* a-GeSbSe (atomic ratio Ge:Sb:Se = 22:41:37): ML-r²SCAN+rVV10 (remark: a learned potential made the glass) Young modulus 28.2 GPa
* a-GeTeSe (atomic ratio Ge:Te:Se = 19:11:70): ML-r²SCAN+rVV10 (remark: a learned potential made the glass) Young modulus 13.8 GPa